Machine-learning estimates, not calculations

When tetragonal Hf3Te2(001) on rhombohedral ZnTiO3(0001) is calculated with ML-r²SCAN+rVV10 (remark: this method failed a lab check: work of separation), the work of interfacial separation is 0.49 J m-2.
We ran ML-r²SCAN+rVV10 on Fm-3m MgSe(100) on P-4m2 AlGaAs2(001) [zincblende (100)] and found that its work of interfacial separation is 0.89 J m-2.
When La(111) in contact with LaScO3(001) is calculated with ML-r²SCAN+rVV10 (remark: this method failed a lab check: a work of adhesion's change between two substrates), the work of separation (WoS) is 1.45 J m-2.
We ran ML-r²SCAN+rVV10 on Fm-3m Cu(100) on I222 Ag2BaSnS4(001) (remark: this method failed a lab check: work of separation) and found that its work of interfacial separation is 1.43 J m-2.
When SnSe(100) [Pnma] on rhombohedral RbSmS2(11-20) is calculated with ML-r²SCAN+rVV10, the work of interfacial separation is 0.53 J m-2.
When δ-Ni2Si(100) on Chevrel-phase Mo3Te4(10-11) is calculated with ML-r²SCAN+rVV10, the work of interfacial separation is 1.9 J m-2.
When cubic LaSn3(100) on trigonal HfTe2(0001) is calculated with ML-r²SCAN+rVV10, the work of interfacial separation is 0.93 J m-2.
We ran ML-r²SCAN+rVV10 on delafossite PtCoO2(11-20) on tetragonal PdHg(110) and found that its work of interfacial separation is 1.76 J m-2.
When rhombohedral Ni3S2(10-11) on C49 ZrSi2(010) is calculated with ML-r²SCAN+rVV10, the work of interfacial separation is 2.86 J m-2.
When tetragonal YB4(110) on fcc Pt(100) is calculated with ML-r²SCAN+rVV10, the work of interfacial separation is 4.76 J m-2.
We ran ML-r²SCAN+rVV10 on tetragonal CuMnAs(100) on CaFe2O4-type SrIn2O4(101) (remark: this method failed a lab check: work of separation) and found that its work of interfacial separation is 1.36 J m-2.
When orthorhombic ScGe(001) on cubic SrPd2(100) is calculated with ML-r²SCAN+rVV10, the work of interfacial separation is 2.18 J m-2.
We ran ML-r²SCAN+rVV10 on I4/mmm PbF4(001) on P4/nmm SrTiN2(001) and found that its work of interfacial separation is 2.53 J m-2.
When tetragonal TiAl(101) on tetragonal La2Pd2O5(110) is calculated with ML-r²SCAN+rVV10 (remark: this method failed a lab check: work of separation), the work of interfacial separation is 2.98 J m-2.
When Pm-3m Pd3Sn(100) on P-421m BaTe3(100) is calculated with ML-r²SCAN+rVV10 (remark: this method failed a lab check: work of separation), the work of interfacial separation is 2.14 J m-2.
We ran ML-r²SCAN+rVV10 on tetragonal Nb5Te4(100) on cubic YB12(110) and found that its work of interfacial separation is 1.08 J m-2.
When rhombohedral Pt3Te4(0001) on orthorhombic NiSi(001) is calculated with ML-r²SCAN+rVV10, the work of interfacial separation is 1.11 J m-2.
When cubic Bi2Sn2O7(110) on cubic BaF2(110) is calculated with ML-r²SCAN+rVV10, the work of interfacial separation is 0.56 J m-2.
We ran ML-r²SCAN+rVV10 on hexagonal Nb4AlC3(0001) on hexagonal WC(10-10) and found that its work of interfacial separation is 5.68 J m-2.
When fcc Pb(111) on trigonal Ti3O(0001) is calculated with ML-r²SCAN+rVV10, the work of interfacial separation is 2.48 J m-2.
We ran ML-r²SCAN+rVV10 on cubic V3Si(100) on zircon-type ZrSiO4(110) (remark: this method failed a lab check: work of separation) and found that its work of interfacial separation is 1.52 J m-2.
We ran ML-r²SCAN+rVV10 on cubic ZnGa2O4(110) on tetragonal Pb2ZrTiO6(100) [perovskite (110)] and found that its work of interfacial separation is 2.83 J m-2.
When monoclinic Ba2ZnO3(001) on cubic ZnSe(110) is calculated with ML-r²SCAN+rVV10, the work of interfacial separation is 1.22 J m-2.
We ran ML-r²SCAN+rVV10 on rhombohedral Bi4Se3(0001) on hexagonal TaSi2(0001) and found that its work of interfacial separation is 0.95 J m-2.